ML-r2SCAN+rVV10 gives amorphous Sn44Al36Sb20 oxide (remark: a learned potential made the glass) a formation energy of -2.2 eV/atom.
ML-r2SCAN+rVV10 gives C2O3 (P212121) an energy of formation of -1.0 eV per atom.
ML-DFT (r2SCAN) predicts that Cd2HgSnF8 (P-4m2) has a hole mass of 2.5 m_e.
ML-DFT (r2SCAN) predicts that Al₂O₃-SiO₂-MgO glass (molar ratio 26.6:46.8:26.6) (remark: a learned potential made the glass) has a formation energy of -3.0 eV/atom.
ML-DFT (r2SCAN) predicts that Ni₁₇Ca₃O₂₀ (#6) has a mean lattice thermal conductivity with one isotope of each element at 300 K by the Boltzmann equation in r2SCAN of 10 W/(m K).
ML-r2SCAN+rVV10 with HSE06 band edges gives wurtzite-type BeO(10−10) covered by Re(0001) an electron barrier of 5.4 eV.
ML-r2SCAN+rVV10 predicts that a (100)-oriented surface of CsK₃P₄O₁₂·4H₂O (#44) has a surface energy of 0.4 J/m².
ML-hybrid DFT (HSE06) gives VPtKS₄ (#136) an estimated band gap of 2.3 eV.